# Neural-network predictions for materials that may not exist (not simulated directly)

Calculations on an AlAsSb (Sb content 50%)/ZnCdSe (Zn content 50%) heterostructure (substrate: InP(001)) with ML-HSE06 + SOC (remark: this method failed a lab check) yield a VBO (AlAs₀.₅Sb₀.₅ − Zn₀.₅Cd₀.₅Se) of 0.96 eV.